Surrogate-model predictions

1. tetragonal GeO2, single Fe atom replacing Ge immediately neighbouring the Ca_Ge substitutional defect: ML-HSE06 (remark: shallow levels aren't counted) -2/-3 level, VBM-referenced 2.62 eV
2. hafnon, HfSiO4, Sb_Si substitutional defect in the first coordination shell of a single O vacancy: estimated HSE06 (remark: shallow levels aren't counted) (+1/-1) level measured from the valence band maximum 4.97 eV
3. wurtzite GaN [P63mc], As_N substitutional defect in the first coordination shell of an extra F atom between lattice sites: ML-predicted HSE06 (remark: shallow levels aren't counted) thermodynamic charge transition level (+1/-1) from the valence band 1.25 eV
4. baddeleyite (ZrO2), complex of C substituting for O and a K atom at an interstitial site: surrogate HSE06 (remark: shallow levels aren't counted) transition level above valence band (+4/+3) 2.74 eV
5. baddeleyite-type HfO2, Nb-on-Hf substitution adjacent to a single B atom replacing Hf: ML-predicted HSE06 (remark: shallow levels aren't counted) 0/-1 level, VBM-referenced 4.13 eV
6. zinc-blende InP, Zn at an In site beside Ca at an In site: ML-estimated HSE06 (remark: shallow levels aren't counted) transition level above valence band (-1/-2) 0.31 eV
7. hexagonal La2O3, P on La's site next to Se on O's site: ML-predicted HSE06 (remark: shallow levels aren't counted) +8/+6 ionization level above the VBM 0.46 eV
8. orthorhombic Si2N2O [Cmc21, No. 36], defect pair of vanadium in an interstitial position and calcium substituting for silicon: estimated HSE06 (remark: shallow levels aren't counted) (2−/3−) level relative to the valence band maximum 6.55 eV
9. β-Ga2O3, Ca substituting for Ga paired with an extra, interstitial F atom: ML-predicted HSE06 (remark: shallow levels aren't counted) transition level above valence band (-1/-2) 1.79 eV
10. β-Si3N4 [P63/m], Na interstitial beside a Hf atom occupying a Si site: ML-predicted HSE06 (remark: shallow levels aren't counted) transition level for +1/0 relative to the VBM 3.96 eV
11. bulk 2H-MoS2, complex of a single Ti atom replacing Mo and Mg occupying one Mo site at nearest-neighbour separation: ML-HSE06 (remark: shallow levels aren't counted) transition level above valence band (-2/-3) 1.19 eV
12. tetragonal SrTiO3, complex of an In_Ti substitution and Si in place of one Sr atom: estimated HSE06 (remark: shallow levels aren't counted) transition level for +1/-1 relative to the VBM 3.06 eV
13. α-quartz SiO2, Mg on Si's site next to P on O's site: estimated HSE06 (remark: shallow levels aren't counted) ε(-2/-3) above the valence band maximum 6.13 eV
14. bixbyite In2O3 [Ia-3], complex of Fe on the In sublattice and an interstitial H atom at nearest-neighbour separation: surrogate HSE06 (remark: shallow levels aren't counted) transition level above valence band (+1/0) 1.8 eV
15. α-Al2O3, 1NN complex of the Cu interstitial with the Al vacancy: ML-HSE06 (remark: shallow levels aren't counted) location of ε(+2/+1) above the valence band edge 0.66 eV
16. zinc-blende GaP [F-43m], one C atom in place of a host Ga atom and Ge on the Ga sublattice on neighbouring sites: ML-HSE06 (remark: shallow levels aren't counted) transition level above valence band (+2/0) 1.24 eV